Machine-learning estimates, not calculations

Within ML-r2SCAN, Mn diffusing interstitially in wurtzite ZnO (net charge +4) is found to have a migration barrier of 1.27 eV.